Estimates, from a fitted model

For each compound: ML-estimated energy gap [eV]; ML-estimated melting point [K]; ML-estimated atomic volume [Å^3]; ML-estimated modulus of compression [gigapascals]
Bi₉S₅.₄Mo₀.₆O₇.₅: 1.56 1062 19.6 52
Cs3Ge3NaS8: 3.10 889 30 16.5
CaGe₂MgN₄: 3.76 1743 12.7 135
In₈S₅.₀₈Te₉.₉₂: 1.26 957 30 28.4
Ge₆PbTe₁₀ (P3₁21): 0.63 762 31 27.0
Y4GaSbO9: 4.02 1888 14.1 126
AgBrS₃: 2.18 500 24 17.0
La3HoNi5O10: 2.75 1974 12.4 144
BiClS₂Sr: 1.35 1116 26 41.7
Eu₃Ag₂Sn₂S₇.₉₂O₀.₀₈: 1.99 1248 24 48.1
RbSn₀.₉₁Mn₀.₀₉Br₃: 1.97 648 37 16.1
Cd₂CuO₆Ru: 0.96 1249 11.6 149
DyLaO₃: 5.45 2560 15.3 145
Ge₂La₂S₇: 2.71 1320 24 46.1
Bi₂Te₁.₈₃₈₄S₁.₁₃₀₆I₀.₀₀₅Br₀.₀₀₅: 0.30 908 31 38.6
Ca₂NiO₈P₂ (P2₁/c): 4.68 1621 12.1 84
YCl2.92Br0.08: 6.15 1007 31 19.9
Al2CdAgSbTe7: 0.95 975 32 29.1
RbCs3HgS4HO0.5: 2.27 718 32 16.5
Te0.5S0.5: 1.38 589 28 17.0
Li₀.₈₅Na₀.₁₅ZnBO₃: 3.54 1294 10.2 77
Ca₄Bi₃.₆Sm₂.₄O₁₃: 3.15 1616 15.7 76
Zn0.44Mn0.56Al2Se4: 3.17 1381 24 46.1
Cu₂I₄Pd: 1.53 723 30 21.2